Within ML-r2SCAN with HSE06 band edges, Sm on Zn's site in ZnSnP2 in I-42d (in the growth that favours it most) (remark: further charges may be stable) is found to have an E_form (EF at midgap) of 2.35 eV.

Oxygen at the tellurium position in GeSb2Te4 in R3m (defect formation energy minimized over growth conditions) was studied in ML-r2SCAN+rVV10 with HSE06 band edges (remark: further charges may be stable), where its E_form (EF at midgap) equals 1.35 eV.

Dy vacancy in Sr2DyNbO6 in P21/c (in the growth that favours it most) was studied in ML-r2SCAN with HSE06 band edges (remark: further charges may be stable), where its E_form (EF at midgap) equals 1.54 eV.

A hydrogen interstitial in SrTeSe2 in Pm (defect formation energy minimized over growth conditions) was studied in ML-r2SCAN+rVV10 with HSE06 band edges (remark: further charges may be stable), where its E_form (EF at midgap) equals 1.30 eV.

Within ML-r2SCAN with HSE06 band edges, a phosphorus-on-scandium antisite in Sc3InP4 in P-43m (defect formation energy minimized over growth conditions) (remark: further charges may be stable) is found to have an E_form (EF at midgap) of 1.91 eV.

Within ML-r2SCAN with HSE06 band edges, a sulfur interstitial in Na4CaScP3O12 in P-1 (defect formation energy minimized over growth conditions) (remark: further charges may be stable) is found to have an E_form (EF at midgap) of 3.50 eV.

Carbon at the silicon position in ordered Si0.5Ge0.5 in F-43m (defect formation energy minimized over growth conditions) was studied in ML-r2SCAN with HSE06 band edges (remark: further charges may be stable), where its E_form (EF at midgap) equals 2.30 eV.

Within ML-r2SCAN+rVV10 with HSE06 band edges, an aluminum-on-sulfur antisite in ordered CuIn0.5Al0.5SeS in P1 (defect formation energy minimized over growth conditions) (remark: further charges may be stable) is found to have an E_form (EF at midgap) of 3.54 eV.

Within ML-r2SCAN with HSE06 band edges, nitrogen at the oxygen position in Ga2ZnO4 in Imma (defect formation energy minimized over growth conditions) (remark: further charges may be stable) is found to have an E_form (EF at midgap) of 2.45 eV.

C on N's site in Ca3VN3 in Cmcm (in the growth that favours it most) was studied in ML-r2SCAN with HSE06 band edges (remark: further charges may be stable), where its E_form (EF at midgap) equals 1.16 eV.

Potassium at the selenium position in ScAgSe2 in P-3m1 (defect formation energy minimized over growth conditions) was studied in ML-r2SCAN with HSE06 band edges (remark: further charges may be stable), where its E_form (EF at midgap) equals 3.56 eV.

Within ML-r2SCAN with HSE06 band edges, carbon at the phosphorus position in BaSi7P10 in P1 (defect formation energy minimized over growth conditions) (remark: further charges may be stable) is found to have an E_form (EF at midgap) of 1.54 eV.